Properties predicted by machine learning for materials that may not exist.

When P63mc GaN(11-20) on I4/mmm Sr3Ti2O7(001) is calculated with ML-r2SCAN+rVV10 with HSE06 band edges, the valence-band edge of the film above that of the substrate is 1.9 eV.